Estimated by a model fitted to DFT

Q: What does ML-predicted HSE06 give for Fe in an interstitial position next to Cu in an interstitial position in cubic gallium antimonide (remark: shallow levels aren't counted)?
A: The trap depth E_c − E_t (2+/+) is 0.72 eV.

Q: What does ML-estimated HSE06 give for Sc on Si's site next to a vacancy of Si in alpha-quartz SiO2 (P3221)?
A: The pair binding energy (isolated defects minus complex) for Sc_Si[-] + V_Si[4-] → (Sc_Si–V_Si)[5-] is -1.42 eV.

Task: estimate the estimated HSE06 result for substitutional Y on the Zr site next to substitutional Se on the O site in HZO (No. 7) (atomically ordered alloy).
Answer: pair binding energy (isolated defects minus complex) for E_F at midgap 0.08 eV

Q: What does ML-estimated HSE06 give for substitutional In on the Ga site next to substitutional Br on the N site in wurtzite gallium nitride?
A: The pair binding energy (isolated defects minus complex) for Br_N[0] + In_Ga[0] → (Br_N–In_Ga)[0] is 0.14 eV.

Task: estimate the ML-predicted HSE06 result for substitutional P on the B site next to substitutional Be on the B site in hexagonal boron nitride.
Answer: pair binding energy (isolated defects minus complex) for Be_B[-] + P_B[0] → (Be_B–P_B)[-] 0.57 eV

Q: What does estimated HSE06 give for a vacancy of Si next to interstitial Mn in diamond cubic Si (Fd-3m)?
A: The pair binding energy (isolated defects minus complex) for neutral pair from neutral constituents is 3.11 eV.

Q: What does ML-estimated HSE06 give for substitutional Na on the Zn site next to substitutional Mo on the Zn site in sphalerite (zinc sulfide)?
A: The pair binding energy (isolated defects minus complex) for Mo_Zn[0] + Na_Zn[-] → (Mo_Zn–Na_Zn)[-] is 0.12 eV.

Task: estimate the estimated HSE06 result for substitutional S on the N site next to substitutional Ba on the Si site in beta-silicon nitride (No. 176).
Answer: pair binding energy (isolated defects minus complex) for E_F at the CBM -0.32 eV

Task: estimate the estimated HSE06 result for substitutional Ca on the Hf site next to substitutional Ca on the Hf site in monoclinic hafnium oxide.
Answer: pair binding energy (isolated defects minus complex) for Ca_Hf[2-] + Ca_Hf[2-] → (Ca_Hf–Ca_Hf)[4-] -0.78 eV

Q: What does ML-HSE06 give for a vacancy on the C sublattice next to substitutional P on the Si site in 4H-silicon carbide (No. 186) (remark: shallow levels aren't counted)?
A: The trap depth E_c − E_t (+/0) is 1.26 eV.

Q: What does ML-r2SCAN give for Ga migration by the interstitial mechanism in WS2 (P63/mmc) (bulk 2H, charge +1)?
A: The migration barrier is 1.3 eV.

Q: What does ML-HSE06 give for B migration by the interstitial mechanism in ZnO (P63mc) (wurtzite, charge +1)?
A: The migration barrier is 1.16 eV.

Task: estimate the surrogate r2SCAN result for the Cu–vacancy pair moving on the N sublattice in rocksalt zirconium nitride.
Answer: migration barrier 3.68 eV

Task: estimate the ML-predicted HSE06 result for substitutional Sr on the Si site next to substitutional In on the Si site in sinoite (disilicon dinitride oxide) (remark: shallow levels aren't counted).
Answer: trap depth E_c − E_t (+/0) 5.83 eV

Q: What does surrogate HSE06 give for substitutional Zn on the Al site next to substitutional I on the O site in sapphire (alumina)?
A: The pair binding energy (isolated defects minus complex) for neutral pair from neutral constituents is 7.66 eV.

Task: estimate the surrogate HSE06 result for a substitutional Zn atom next to a substitutional In atom in diamond-cubic germanium (No. 227).
Answer: pair binding energy (isolated defects minus complex) for In_Ge[-] + Zn_Ge[2-] + 2 h⁺ → (In_Ge–Zn_Ge)[-] 0.06 eV